Output of a DFT surrogate for materials that may not exist (not simulated directly)

non-crystalline (SiO$_2$)$_{0.659}$(B$_2$O$_3$)$_{0.099}$(ZrO$_2$)$_{0.154}$(CaO)$_{0.088}$ by ML-r2SCAN+rVV10 (remark: a learned potential made the glass) → Young's modulus 60 GPa